rhombohedral FeInZn$_{3}$O$_{6}$ [R3m, rhombohedral]
functional: ML-HSE06 with spin-orbit coupling
predicted band-gap energy: 2.8 eV

monoclinic NaMg(SO$_{4}$)F·2H$_{2}$O [P2$_{1}$/m, monoclinic]
functional: an ML model of an optimally tuned hybrid with spin-orbit coupling
predicted band-gap energy: 10.2 eV